Within ML-DFT (r2SCAN), SrMg2NiH8 (#164) is found to have an elastic constant (C33) of 98 GPa.
Y2Ni2Rh4C (#139) was studied in ML-DFT (r2SCAN), where its elastic constant (C33) equals 275 GPa.
La2Mg3Pt2Cu (Cm) was studied in ML-DFT (r2SCAN), where its elastic constant (C33) equals 101 GPa.
Within ML-DFT (r2SCAN), CaLaAlSi (#1) is found to have an elastic constant (C33) of 92 GPa.
Within ML-DFT (r2SCAN), Zr24Tl7FeNO7 (#31) is found to have an elastic constant (C33) of 227 GPa.
In4Bi6Se9S10 (P1) was studied in ML-r²SCAN+rVV10, where its elastic constant (C33) equals 50 GPa.
Ba2ZnSi4PdRh2 (#119) was studied in ML-DFT (r2SCAN), where its elastic constant (C33) equals 85 GPa.
Within ML-DFT (r2SCAN), Zr2Ru3Si4 (#15) is found to have an elastic constant (C33) of 357 GPa.
Within ML-DFT (r2SCAN), BaMg(CN2)2 (#61) is found to have an elastic constant (C33) of 94 GPa.
Within ML-DFT (r2SCAN), YMgNi (#139) is found to have an elastic constant (C33) of 92 GPa.
Sc3AgPt (#127) was studied in ML-DFT (r2SCAN), where its elastic constant (C33) equals 134 GPa.
TaPd8Ir2 (C2/m) was studied in ML-DFT (r2SCAN), where its elastic constant (C33) equals 320 GPa.
Within ML-r²SCAN+rVV10, AlH2(BH4) (#15) is found to have an elastic constant (C33) of 41 GPa.
ordered Ta0.5Nb0.5Pd3 (#123) was studied in ML-DFT (r2SCAN), where its elastic constant (C33) equals 295 GPa.
Sr2ZnTeO6 (#14) was studied in ML-DFT (r2SCAN), where its elastic constant (C33) equals 228 GPa.
Li2Ba3V2O7F4 (C2/m) was studied in ML-DFT (r2SCAN), where its elastic constant (C33) equals 111 GPa.